Estimated by a model fitted to DFT

wurtzite GaN (space group P63mc), nearest-neighbor V(Ga)–K(i) pair | ML-predicted HSE06 (remark: shallow levels aren't counted) | transition level above valence band (-1/-2): 1.63 eV
4H-SiC, nearest-neighbor W(C)–V(C) pair | surrogate HSE06 (remark: shallow levels aren't counted) | transition level above valence band (+1/0): 1.75 eV